| Formula | Symmetry | Theory | Static dielectric constant |
|---|---|---|---|
| NiB$_{32}$As$_{32}$ | P$\bar{4}$3m | ML-r2SCAN and r2SCAN+rVV10 | 10.7 |